Predictions of a model fitted to DFT (not first-principles results):

ML-r²SCAN and r²SCAN+rVV10 predicts that ordered Sb2Te1.5Se1.5 (space group Cm, #8) has a static dielectric constant ε0 of 127. ML-r²SCAN+rVV10 predicts that Cs5AuAs2 (space group P63/mmc) has a valence-band hole effective mass of 1.47 m_0. ML-r²SCAN predicts that Ni12SiSb3 (space group Pmm2, #25) has a bulk modulus B0 of 196 GPa. ML-HSE06 predicts that the Cr_V defect in Mg3NpVO6 (space group P-1, #2) (remark: further charges may be stable) has an acceptor ionization energy (0/-1) of 2.13 eV. ML-r²SCAN gives Hf3NiPtS8 (space group P2_1, #4) (calculated at 300 K) a lattice thermal conductivity κ_pure of isotopically pure material of 4.5 W/(m·K). ML-HSE06 gives CoBe4Al (space group F-43m) an electronic contribution to the dielectric constant of 22.1. ML-r²SCAN predicts that CaMgPd2Ag2 (space group P-3m1, #164) has a bulk modulus B0 of 79 GPa. ML-r²SCAN gives dilute-limit Cr incorporation in Ta (tantalum metal) (space group P6_3/mmc, #194) a solution energy E_sol (elemental solute reference) of 0.44 eV. ML-r²SCAN predicts that a (100)-oriented surface of Ta3GaB2N8 (space group Pbcm, #57) has an ionisation energy of 5.83 eV. ML-r²SCAN predicts that the V_Fe× defect in SmFe2In (space group Pmma, #51) (iron chemical potential at its upper limit) has a formation energy E_f of 1.04 eV. ML-r²SCAN+rVV10 gives RbNaSiS3 (space group Pmn2_1, #31) an electron band mass of 0.97 m_0. ML-r²SCAN predicts that the (100) surface of CaB4O6F2 (space group P-1) has a surface energy of 0.39 J/m^2. an ML model of a learned potential gives amorphous Sb66Y25Ti9 oxynitride with 28% N a mass density of 5.16 g/cc. ML-r²SCAN+rVV10 predicts that the 1L-HfS2/IrO2(110) interface has an unrelaxed W_sep of 0.35 J/m^2. an ML model of a dielectric-dependent hybrid + spin-orbit coupling gives KNbO3/AgNbO3 on SrZr0.5Ti0.5O3(001) (remark: this method failed a lab check) a VBO (KNbO3 − AgNbO3) of -0.59 eV. ML-r²SCAN+rVV10 gives dilute-limit Ir incorporation in Sb (antimony) (space group R-3m, #166) a solution energy E_sol (elemental solute reference) of 0.82 eV.